ML-HSE06 gives SnBeLiAs₃P (P1̄, #2) a high-frequency dielectric constant of 11.
ML-r2SCAN predicts that RaAgSF (P4/nmm) has a high-frequency dielectric constant ε∞ (r2SCAN) of 4.7.
ML-HSE06 predicts that MoSn₂O₅ (P2₁/c, #14) has a high-frequency dielectric constant of 4.8.
ML-r2SCAN and r2SCAN+rVV10 gives Ba2Si2Ag4Se7S7O2 (P1) a high-frequency dielectric constant of 5.7.
ML-HSE06 predicts that HgCoMg₃Se₅ (Pc, #7) has a high-frequency dielectric constant of 5.3.
ML-r2SCAN predicts that VLi₃O₄ (Pmn2₁, #31) has a high-frequency dielectric constant of 3.1.
ML-r2SCAN+U and HSE06 predicts that Sr2V4AgO12 (P-1) has a high-frequency dielectric constant of 4.0.
ML-r2SCAN predicts that KOH (Cmc21) has a high-frequency dielectric constant of 2.3.
ML-r2SCAN predicts that C₁₃H₁₅N₃S (Cc, #9) has a high-frequency dielectric constant ε∞ (r2SCAN) of 3.0.
ML-HSE06 predicts that MgBr₂ (P6₃mc, #186) has a high-frequency dielectric constant of 3.3.
ML-HSE06, on the structure from r2SCAN+U predicts that Cs2Li3Fe10Rh15O40 (C2/m) has a high-frequency dielectric constant of 5.4.
ML-HSE06 gives NiMgKAtO₆ (P312, #149) a high-frequency dielectric constant of 3.4.
ML-r2SCAN gives Na₂Se₂O₇ (Pnma, #62) a high-frequency dielectric constant of 2.5.
ML-HSE06 predicts that NaGe₆N₈ (Imm2, #44) has a high-frequency dielectric constant of 4.4.
ML-HSE06 gives Mn₂CdTl₃F₉ (P3̄m1, #164) a high-frequency dielectric constant of 3.0.
ML-r2SCAN gives LiAlSe2 (I4/mcm) a high-frequency dielectric constant ε∞ (r2SCAN) of 5.0.